Values estimated by a neural network (not first-principles results):

We ran ML-r2SCAN on Y3GaO6 (Cmc21) and found that its DOS-weighted average phonon frequency ω$_{av}$ is 339 cm⁻¹.

We ran ML-r2SCAN on Rb$_2$GdF$_5$ (Pnma) and found that its DOS-weighted average phonon frequency ω$_{av}$ is 187 cm⁻¹.

When La$_2$SiO$_4$(CO$_3$) (P$\bar{1}$) is calculated with ML-r2SCAN, the DOS-weighted average phonon frequency ω$_{av}$ is 470 cm⁻¹.

We ran ML-r2SCAN on EuMgTa$_4$O$_{12}$ (Pnma) and found that its DOS-weighted average phonon frequency ω$_{av}$ is 359 cm⁻¹.

We ran ML-r2SCAN on La$_3$YW$_4$B$_{16}$ (Cm) and found that its DOS-weighted average phonon frequency ω$_{av}$ is 455 cm⁻¹.

We ran ML-r2SCAN on BaCaF4 (I41/amd) and found that its DOS-weighted average phonon frequency ω$_{av}$ is 212 cm⁻¹.

When Lu(OH)$_3$ (lutetium trihydroxide) (P6$_3$/m) is calculated with ML-r2SCAN, the DOS-weighted average phonon frequency ω$_{av}$ is 910 cm⁻¹.

We ran ML-r2SCAN on Sc$_2$NiP$_3$Ru$_4$ (Cmmm) and found that its DOS-weighted average phonon frequency ω$_{av}$ is 228 cm⁻¹.

When KBiGeS4 (P21) is calculated with ML-r2SCAN+rVV10, the DOS-weighted average phonon frequency ω$_{av}$ is 182 cm⁻¹.

We ran ML-r2SCAN on Ag$_2$In$_2$Se$_3$S (P$\bar{4}$3m) and found that its DOS-weighted average phonon frequency ω$_{av}$ is 132 cm⁻¹.

When Sc$_3$FeSi$_3$ (C2/m) is calculated with ML-r2SCAN, the DOS-weighted average phonon frequency ω$_{av}$ is 249 cm⁻¹.

When SrMn2S4 (Fdd2) is calculated with ML-r2SCAN, the DOS-weighted average phonon frequency ω$_{av}$ is 200 cm⁻¹.

We ran ML-r2SCAN on perovskite praseodymium scandium oxide and found that its DOS-weighted average phonon frequency ω$_{av}$ is 324 cm⁻¹.

We ran ML-r2SCAN+U on NiTa2O6 (P-1) and found that its DOS-weighted average phonon frequency ω$_{av}$ is 379 cm⁻¹.

When Rb$_2$Gd$_2$Cu$_4$SiI$_2$Cl$_6$ (P2$_1$/m) is calculated with ML-r2SCAN+rVV10, the DOS-weighted average phonon frequency ω$_{av}$ is 133 cm⁻¹.

When HfTe (P$\bar{6}$m2) is calculated with ML-r2SCAN, the DOS-weighted average phonon frequency ω$_{av}$ is 130 cm⁻¹.

We ran ML-r2SCAN+rVV10 on RhGeTe$_3$ (R$\bar{3}$) and found that its DOS-weighted average phonon frequency ω$_{av}$ is 142 cm⁻¹.

When Ga4SbAs3 (P-43m) is calculated with ML-r2SCAN+rVV10, the DOS-weighted average phonon frequency ω$_{av}$ is 172 cm⁻¹.

When RbCu$_2$VSeS$_3$ (Ama2) is calculated with ML-r2SCAN, the DOS-weighted average phonon frequency ω$_{av}$ is 194 cm⁻¹.

When stannite Cu$_2$CdSnTe$_4$ is calculated with ML-r2SCAN+rVV10, the DOS-weighted average phonon frequency ω$_{av}$ is 115 cm⁻¹.

When InTiO$_3$ (P$\bar{3}$1m) is calculated with ML-r2SCAN+U, the DOS-weighted average phonon frequency ω$_{av}$ is 353 cm⁻¹.

We ran ML-r2SCAN on Cs$_4$NaLiGa$_2$F$_{12}$ (R$\bar{3}$m) and found that its DOS-weighted average phonon frequency ω$_{av}$ is 227 cm⁻¹.

We ran ML-r2SCAN on Ba$_6$Be$_6$Si$_3$Sn$_3$N$_{16}$ (Pmn2$_1$) and found that its DOS-weighted average phonon frequency ω$_{av}$ is 434 cm⁻¹.

We ran ML-r2SCAN on Tl2AgF4 (P21/c) and found that its DOS-weighted average phonon frequency ω$_{av}$ is 149 cm⁻¹.

When Sr2Fe(BO3)2 (P-1) is calculated with ML-r2SCAN+U, the DOS-weighted average phonon frequency ω$_{av}$ is 457 cm⁻¹.

When Sr$_2$MgTeO$_6$ (P$\bar{1}$) is calculated with ML-r2SCAN, the DOS-weighted average phonon frequency ω$_{av}$ is 338 cm⁻¹.

We ran ML-r2SCAN on CoGaSe$_2$ (I$\bar{4}$2d) and found that its DOS-weighted average phonon frequency ω$_{av}$ is 163 cm⁻¹.

We ran ML-r2SCAN on KLiF$_2$ (Cmcm) and found that its DOS-weighted average phonon frequency ω$_{av}$ is 261 cm⁻¹.

When CuSi$_2$HgSe$_4$ (P$\bar{4}$m2) is calculated with ML-r2SCAN, the DOS-weighted average phonon frequency ω$_{av}$ is 177 cm⁻¹.

When InSn$_2$Se$_3$ (I4/mmm) is calculated with ML-r2SCAN+rVV10, the DOS-weighted average phonon frequency ω$_{av}$ is 92 cm⁻¹.

When La$_2$GeS$_5$ (Pbam) is calculated with ML-r2SCAN, the DOS-weighted average phonon frequency ω$_{av}$ is 186 cm⁻¹.

When NbAsCu$_2$ (Pnma) is calculated with ML-r2SCAN, the DOS-weighted average phonon frequency ω$_{av}$ is 173 cm⁻¹.